| Compound | Space group | Functional | Transverse speed of sound [km/s] |
|---|---|---|---|
| tetragonal VRu3Ga2 | P4/mmm | ML-r²SCAN | 3.37 |
| trigonal La4Sc7Ag21 | P-3m1 | ML-r²SCAN | 1.76 |
| orthorhombic Sr2Zn2Cr3RuO14 | Pmmm | ML-r2SCAN+U | 2.85 |
| monoclinic Zn3Cd4CuTe4Se4 | C2/c | ML-r2SCAN+rVV10 | 1.56 |
| trigonal Ga2CO | P3m1 | ML-r²SCAN | 3.90 |
| Ba2Pd6ZnSn | R-3m | ML-r²SCAN | 1.66 |
| YSAG (yttrium scandium aluminum garnet) | - | ML-r²SCAN | 4.57 |
| tetragonal HoP2Zn2C | I4/mmm | ML-r²SCAN | 2.70 |
| tetragonal TiCo2Ni | P4/mmm | ML-r²SCAN | 3.47 |
| monoclinic Na2In2AsP | Cc | ML-r2SCAN+rVV10 | 2.22 |
| monoclinic Fe2NbSe3 | P2_1/m | ML-r2SCAN+rVV10 | 1.88 |
| tetragonal Nb5Ag2 | I4/mmm | ML-r²SCAN | 2.13 |